Estimates for ideal, clean interfaces

tetragonal MnAl(001) deposited on hexagonal PtSb(10$\bar{1}$0); surrogate r2SCAN+rVV10; interface separation energy: 2.35 J m⁻²
fcc Al(110) deposited on rhombohedral Ni$_3$S$_2$(10$\bar{1}$1); surrogate r2SCAN+rVV10; interface separation energy: 1.84 J m⁻²
Sc(0001)/B-ended aluminium diboride-type ScB$_2$(11$\bar{2}$1) interface; surrogate r2SCAN+rVV10 (remark: this method has passed no lab check, and failed one on pairs that react); work of interfacial separation per unit area: 4.67 J m⁻²
R-3m Sb(0001) on C2/c LuNbO4(22-1); surrogate r2SCAN+rVV10 (remark: this method failed a lab check: work of separation); interface separation energy: 0.42 J m⁻²
orthorhombic MoP$_2$(010) deposited on fcc Ac(111); surrogate r2SCAN+rVV10; interface separation energy: 2.52 J m⁻²
tetragonal V$_5$Si$_3$(110) deposited on cubic TmMg(110); surrogate r2SCAN+rVV10; interface separation energy: 3.08 J m⁻²
fcc Ag(111) deposited on hexagonal Mg(0001); surrogate r2SCAN+rVV10; interface separation energy: 1.79 J m⁻²
P6/mmm BaAg5(11-21) on I4/mmm Ba2HfS4(101); surrogate r2SCAN+rVV10 (remark: this method failed a lab check: work of separation); interface separation energy: 1.21 J m⁻²